In place of calculations or measurements, all entries below give a machine-learned model's estimate of what the named method would yield. Some random noise has been added.

Property: association energy (positive = bound) for neutral defects; system: a scandium atom occupying a germanium lattice site neighboring a bromine atom occupying an oxygen lattice site (ScGe–BrO) in tetragonal GeO2; surrogate HSE06 value: 3.4 eV.
Here the binding energy Eb for neutral pair from neutral constituents (positive means attraction) for a Cl substitutional on O complexed with an interstitial Hf atom (Cl_O–Hf_i) in Si2N2O (disilicon dinitride oxide) (Cmc2_1) is given by surrogate HSE06 as about -0.2 eV.
Here the binding energy (positive if they attract) (between neutral defects) for nickel substituting for tungsten neighboring sodium in an interstitial position in 2H-tungsten disulphide is given by surrogate HSE06 as 1.5 eV.
The surrogate HSE06 value of the binding energy (positive if they attract) (between neutral defects) for the In–Pd complex (In(C)–Pdᵢ) in cubic diamond (carbon) is 3.62 eV.
